Machine-learning estimates, not calculations

## zircon-type ZrSiO4, Re substituting for Si neighboring P substituting for Si
surrogate hybrid DFT (HSE06) results
remark: shallow levels aren't counted
transition level above valence band (+3/+2): 2.62 eV